# Learned estimates of DFT results for known or invented materials (not first-principles results)

At the ML-r2SCAN+rVV10 with HSE06 band edges level, a RuO2(110) contact to BiOCl monolayer (remark: this method failed a lab check) shows a Schottky barrier height for electrons of 0.5 eV. According to ML-r2SCAN+rVV10 with HSE06 band edges, a Pb(110) contact to MoSi2N4 monolayer (remark: this method failed a lab check) has a Schottky barrier height for electrons of 0.1 eV. At the ML-r2SCAN+rVV10 with HSE06 band edges level, a NiTe2 contact to ZrSe3 monolayer (remark: this method failed a lab check) shows a Schottky barrier height for electrons of 0.4 eV. At the ML-r2SCAN+rVV10 with HSE06 band edges level, monolayer SnS on Tl(0001) (remark: this method failed a lab check) shows a Schottky barrier height for electrons of 0.6 eV. According to ML-r2SCAN+rVV10 with HSE06 band edges, a Cu(111) contact to SnS monolayer (remark: this method failed a lab check) has a Schottky barrier height for electrons of 0.9 eV. At the ML-r2SCAN+rVV10 with HSE06 band edges level, a Zn(10-10) contact to GeSe monolayer (remark: this method failed a lab check) shows a Schottky barrier height for electrons of 0.9 eV. According to ML-r2SCAN+rVV10 with HSE06 band edges, an Al(100) contact to SnO monolayer (remark: this method failed a lab check) has a Schottky barrier height for electrons of 1.7 eV. According to ML-r2SCAN+rVV10 with HSE06 band edges, monolayer ZrS2 on Re(0001) (remark: this method failed a lab check) has a Schottky barrier height for electrons of 0.4 eV. At the ML-r2SCAN+rVV10 with HSE06 band edges level, a Pd(111) contact to PtTe2 monolayer (remark: this method failed a lab check) shows a Schottky barrier height for electrons of 1.0 eV. At the ML-r2SCAN+rVV10 with HSE06 band edges level, a RuAl(110) contact to WSe2 monolayer (remark: this method failed a lab check) shows a Schottky barrier height for electrons of 0.9 eV. According to ML-r2SCAN+rVV10 with HSE06 band edges, monolayer MoSSe (Se side down) on Sn(101) (remark: this method failed a lab check) has a Schottky barrier height for electrons of 0.9 eV. At the ML-r2SCAN+rVV10 with HSE06 band edges level, an AuAl2(111) contact to SnSe monolayer (remark: this method failed a lab check) shows a Schottky barrier height for electrons of 0.7 eV.